# Estimates from a network trained on simulations for materials that may not exist

When the PbZr$_{0.25}$Ti$_{0.75}$O$_{3}$–K$_{0.5}$Na$_{0.5}$NbO$_{3}$ heterointerface (substrate: LaAl$_{0.75}$Ga$_{0.25}$O$_{3}$(001)) is calculated with an ML model of a dielectric-dependent hybrid with spin–orbit coupling (remark: this method failed a lab check), the hole barrier from the first layer into the second is 1.3 eV.

We ran ML-r2SCAN on a learned potential's paths on Ge interstitial migration in Ge$_{4}$Sc$_{4}$Ta (Fmm2) (path: the easiest) and found that its migration barrier is 0.6 eV.

We ran ML-r2SCAN+D3 on amorphous As68Te32 (remark: a learned potential made the glass) and found that its formation energy is 0.1 eV/atom.

We ran ML-r2SCAN with HSE06 band edges on Mg on the Li site (Mg$_{\mathrm{Li}}$) in Li$_{3}$Mg$_{2}$O$_{6}$Sb (C2/m) (in the growth limit that most favours this defect) (remark: further charges may be stable) and found that its formation energy with Fermi level in mid gap is 0.0 eV.

When BaF$_{6}$KLa (P$\bar{6}$) is calculated with ML-r²SCAN, the bulk modulus is 66 GPa.

When Hf$_{2}$MoN (R$\bar{3}$m) is calculated with ML-r²SCAN, the bulk modulus is 206 GPa.

We ran ML-r²SCAN on amorphous Sb83Al17 oxide (remark: a learned potential made the glass) and found that its predicted gap with tail states is 2.5 eV.

When AgCuGaInS$_{4}$ (I$\bar{4}$) is calculated with ML-r²SCAN, the mean lattice thermal conductivity with one isotope of each element at 300 K by the Boltzmann equation in r2SCAN is 2.6 W/(m K).